| compound | space group | case | method | remark | result |
|---|---|---|---|---|---|
| ZnAlPS | Pmc21 | S migration by the interstitial mechanism, path: the easiest | ML-HSE06 on a learned potential's paths | - | migration barrier 0.70 eV |
| PaOI3 homobilayer | - | - | ML-r2SCAN+rVV10 | this method failed a lab check | work of separation 0.216 J/m² |
| BaGe on Ge(111) | - | - | ML-r2SCAN with HSE06 band edges | this method failed a lab check | electron barrier 0.64 eV |
| NbSn2–Si(111) interface | - | - | ML-r2SCAN with HSE06 band edges | this method failed a lab check | electron barrier 0.51 eV |